# ML estimates (not first-principles results)

GeBi3 (space group R-3m, rhombohedral) / ML-r²SCAN+rVV10 / mean acoustic wave velocity: 1.4 km s⁻¹
CePtAl4Ge2 (space group R-3m, rhombohedral) / ML-r2SCAN meta-GGA / mean acoustic wave velocity: 3.3 km s⁻¹